At the ML-r2SCAN+rVV10 with HSE06 band edges level, substitutional F on the Te site in AlHg$_{2}$AgTe$_{4}$ in I$\bar{4}$2m, no. 121 (in the growth regime where the defect forms most readily) (remark: further charges may be stable) shows a defect formation energy at the valence band maximum (q = -1) of 2.70 eV.

At the ML-r2SCAN level, In$_{4}$CoCa in Pmma, no. 51 shows an imaginary part of the interband dielectric function at 1.25 eV of 39.8.

According to ML-r2SCAN+rVV10 shifted to the HSE06 gap, C4H6Pd4P3S2 in P-1 has an ideal solar cell efficiency for a 0.5 μm thick absorber with direct absorption only of 19.1 %.

According to ML-HSE06, CuTiBaO$_{5}$ in C2/c, no. 15 has an estimated minimum direct energy gap of 1.52 eV.

According to ML-r2SCAN, Pu3Mg2Co4 in C2/m has a plasmonic quality factor −ε$_{1}$/ε$_{2}$ at 633 nm of 0.08.

According to ML-r2SCAN, Co$_{4}$NaSi$_{2}$ in P4/nmm, no. 129 has a reflectivity at 633 nm of 53.9 %.

At the ML-r2SCAN+rVV10 level, lanthanum yttrium oxynitride glass (Y/(La+Y) = 0.16, N/(N+O) = 0.38) (remark: a learned potential made the glass) shows a cation coordination number (mean) of 5.44.

At the ML-r2SCAN level, Mo$_{3}$SClF$_{23}$ in P1, no. 1 shows an electron DOS effective mass of 22.5 m₀.

At the ML-r2SCAN+rVV10 level, Na$_{2}$LiKS$_{2}$ in P4mm, no. 99 shows a valence-band hole effective mass within the ab plane of 1.39 m₀.

At the ML-r2SCAN level, Al$_{2}$CuY in R$\bar{3}$m, no. 166 shows a reflectivity at 650 nm of 52.4 %.

At the ML-r2SCAN level, SrVNb2O6F in I-4m2 shows a theoretical density of 5.43 g/cc.

At the ML-r2SCAN level, Al$_{2}$Sc$_{2}$As$_{2}$O$_{9}$ in Pbam, no. 55 shows a hole polaron coupling constant (Froehlich alpha) of 5.7.

At the ML-r2SCAN level, CaY$_{4}$Se$_{3}$ in I4/mmm, no. 139 shows a Poisson's ratio of 0.258.

According to ML-r2SCAN, Ga$_{4}$IrY in Pbam, no. 55 has an RMS Fermi velocity of 5.51 ×10⁵ m/s.

According to ML-r2SCAN, YSiHBrF3 in P2/m has a mass-specific isochoric heat capacity at 298 K of 0.527 J/g·K.

At the ML-r2SCAN+U level, Mn2V3O8 in C2/m (at 300 K) shows a frequency ω at which the normalized cumulative κ$_{L}$ reaches 50% of 68.2 cm⁻¹.